These calculated values have been blurred a little, so none is exact

α-quartz SiO2, carbon on the oxygen site by approximate HSE06 hybrid DFT -> ε(2−/−) − E_v 6.15 eV